Approximate values from a learned model for real and hypothetical materials (not first-principles results)

We ran ML-r2SCAN+rVV10 on GaSe monolayer supported on TiN (110) and found that its unrelaxed work of adhesion is 1.57 J m-2.

We ran ML-r2SCAN+rVV10 on PtTe2 monolayer supported on TaS2 and found that its unrelaxed work of adhesion is 0.36 J m-2.

When PtS2 monolayer supported on CoSi2 (111) is calculated with ML-r2SCAN+rVV10, the unrelaxed work of adhesion is 0.58 J m-2.

When SnSe monolayer supported on RuAl (110) is calculated with ML-r2SCAN+rVV10, the unrelaxed work of adhesion is 2.73 J m-2.